C30H24CaN4O8 (P-1) by ML-r²SCAN+rVV10 → modulus of rigidity (G) 7 GPa
TbLuFe15Si15O48 (P1) by ML-r²SCAN+U (remark: 4f levels left out) → estimated electronic band gap 2.5 eV
Heusler MgNi2Sb(100) slab by ML-r2SCAN → specific surface energy 1.2 J/m2
junction between CaZr0.75Hf0.25O3 and LaScO3, coherently strained to (001)-oriented BiInO3 by an ML model of a dielectric-dependent hybrid + SOC (remark: this method failed a lab check) → conduction-band edge of LaScO3 above that of CaZr0.75Hf0.25O3 0.4 eV
Sc8IrFe2 (C2/m) by ML-r2SCAN → bulk elastic modulus 75 GPa
Mo (110) [Im-3m] on top of InP (110) [F-43m] by ML-r²SCAN+rVV10 (remark: this method failed a lab check) → work per unit area to separate the interface into two free surfaces 2.8 J/m2
TeSeO5 (R3m) by ML-r2SCAN → bulk elastic modulus 47 GPa
ordered YMg0.2Zn0.8 (P4/mmm) by ML-r2SCAN → modulus of rigidity (G) 35 GPa
Ta-doped Al at 700 K by ML-r2SCAN → segregation free energy at grain boundaries (ΔF_seg) -0.3 eV
bilayer HfAs3 by ML-r²SCAN+rVV10 (remark: this method failed a lab check) → energy per unit area required to separate the layers 0.41 J/m2
melt-quenched amorphous Al-Si-Ti-B-O (cation ratio Al:Si:Ti:B = 41:22:20:17) by ML-r²SCAN with HSE06's shift (remark: a learned potential made the glass; this method failed a lab check) → estimated Tauc band gap 4.5 eV
BiGa2AlSe6 (P-1) by ML-r²SCAN+rVV10 → estimated electronic band gap 1.6 eV
Hf2Al5CrCu2Si (Pmn21) by ML-r2SCAN → ΔH_f -0.4 eV/atom
BaPt2O5 (P42/mnm) by ML-HSE06 → estimated electronic band gap 1.7 eV
ordered GeSe0.8S0.2 (Cmcm) by ML-r²SCAN+rVV10 → modulus of rigidity (G) 24 GPa
GaGeSbO6 (P42nm) by ML-r2SCAN → clamped-ion permittivity ε_∞ computed with the r2SCAN functional 4.1